Machine-learning estimates, not calculations

ML-r²SCAN+rVV10 gives Pn-3m SiC2N4(100) on I4/mmm Sr4P2O(001) a work of separation per unit area of 0.7 J/m2.
ML-r²SCAN+rVV10 gives Fm-3m Cs2PtCl6(111) on Immm Rb2PtS2(011) a work of separation per unit area of 0.5 J/m2.
ML-r²SCAN+rVV10 gives CrSi2-type NbGe₂(10-11) covered by tetragonal MnPd(110) a work of separation per unit area of 2.7 J/m2.
ML-r²SCAN+rVV10 gives cubic ScAuSn(110) covered by cubic SnTe(110) a work of separation per unit area of 1.6 J/m2.
ML-r²SCAN+rVV10 predicts that B1 LiF(100) covered by tetragonal MnIr(110) (remark: this method failed a lab check: work of separation) has a work of separation per unit area of 0.5 J/m2.
ML-r²SCAN+rVV10 predicts that monoclinic HgCdO₂(100) covered by body-centered cubic W(100) (remark: this method failed a lab check: work of separation) has a work of separation per unit area of 3.5 J/m2.
ML-r²SCAN+rVV10 gives body-centered cubic V(110) covered by B1 ThSe(100) a work of separation per unit area of 2.4 J/m2.
ML-r²SCAN+rVV10 gives the Mg-terminated cubic perovskite-structured KMgF₃(001)–Cu(001) interface (remark: this method failed a lab check: a work of adhesion's change between two substrates) an interface separation energy of 0.5 J/m2.
ML-r²SCAN+rVV10 predicts that tetragonal Ba₂OTe(001) covered by orthorhombic Na₂PtO₂(011) has a work of separation per unit area of 0.7 J/m2.
ML-r²SCAN+rVV10 gives rhombohedral GeSb₂Te₄(0001) covered by cubic PdCu₃(110) (remark: this method failed a lab check: work of separation) a work of separation per unit area of 1.6 J/m2.
ML-r²SCAN+rVV10 gives cubic TiNiSn(110) covered by hexagonal Ru(0001) (remark: this method failed a lab check: work of separation) a work of separation per unit area of 4.3 J/m2.
ML-r²SCAN+rVV10 gives rhombohedral Ni₃C(10-14) covered by tetragonal NbP(103) a work of separation per unit area of 3.9 J/m2.